Machine-learning estimates for real and hypothetical materials

Ba2NiZn (P6_3/mmc, no. 194) was studied in ML-DFT (r2SCAN), where its shear modulus equals 5.2 GPa.
Within ML-DFT (r2SCAN), Mg11Rh4In9 (Cmmm) is found to have a shear modulus of 30.6 GPa.
Within ML-r2SCAN+U, Dy2Cu2O5 (Pmmn) is found to have a shear modulus of 52 GPa.
Ga3Al3O8 (P-1) was studied in ML-r2SCAN+U, where its shear modulus equals 67 GPa.
Within ML-DFT (PBEsol), Sc10Be2In3Co6Ni3 (Pc, no. 7) is found to have a shear modulus of 43.0 GPa.
Within ML-DFT (r2SCAN), LuRh2In (Fm-3m, no. 225) is found to have a shear modulus of 68 GPa.
Within ML-DFT (r2SCAN), Hf2GeH6Os3 (P4_332, no. 212) is found to have a shear modulus of 62 GPa.
Within ML-r2SCAN+rVV10, Sb(SO4)(OH)·H2O (P2_1/c, no. 14) is found to have a shear modulus of 17.5 GPa.
MgZr12Ru8Rh7 (Cmmm, no. 65) was studied in ML-DFT (r2SCAN), where its shear modulus equals 74 GPa.
Ra4Te3O (Pmmm, no. 47) was studied in ML-r2SCAN+rVV10, where its shear modulus equals 17.1 GPa.
Within ML-r2SCAN+rVV10, Li14Al2W8O27 (P3m1, no. 156) is found to have a shear modulus of 84 GPa.
Within ML-DFT (r2SCAN), CsLiMnAs2 (I-4m2, no. 119) is found to have a shear modulus of 17.6 GPa.